Estimated by a model fitted to DFT

formula; theory; remark; work of separation [J/m²]
Fm3̄m Pd (110) on a Pm3̄n Nb₃Sn (111) substrate; surrogate r2SCAN+rVV10; -; 5.01
P-62m TaN(11-20) on Pm-3m LaCd(110); surrogate r2SCAN+rVV10; -; 2.49
P2₁/c Pd₇Se₂ (100) on a P6₃/mmc ZrNi₃ (0001) substrate; surrogate r2SCAN+rVV10; -; 3.48
Pnma Cr₃C₂ (001) on a P3̄m1 Nd₂O₃ (0001) substrate; surrogate r2SCAN+rVV10; this method failed a lab check: work of separation; 1.93
Fm3̄m Xe (111) on an I4₁/amd BaCu₂O₂ (100) substrate; surrogate r2SCAN+rVV10; -; 0.2
P6₃/mmc MnAs (101̄0) on a P4₂/mnm Ti₂N (110) substrate; surrogate r2SCAN+rVV10; -; 3.22
P3̄m1 NiTe₂ (0001) on a P6₃/mcm Ti₅Si₃ (0001) substrate; surrogate r2SCAN+rVV10; -; 2.29
cubic perovskite-structured SrVO₃ (110)–Y (0001) interface; surrogate r2SCAN+rVV10; this method has passed no lab check, and failed one on pairs that react; 2.71
Al-terminated aluminium diboride-structured AlB₂ (0001)–Ce (001) interface; surrogate r2SCAN+rVV10; this method has passed no lab check, and failed one on pairs that react; 2.29
P6/mmm NbAu₂ (112̄0) on a P6₂22 NbGe₂ (101̄0) substrate; surrogate r2SCAN+rVV10; -; 3.09
Sr(001) on Li2O(110) (antifluorite structure); surrogate r2SCAN+rVV10; this method failed a lab check: a work of adhesion's change between two substrates; 0.67
Fm3̄m Cu (100) on a P6₃/mmc BaAgSb (101̄2) substrate; surrogate r2SCAN+rVV10; this method failed a lab check: work of separation; 1.71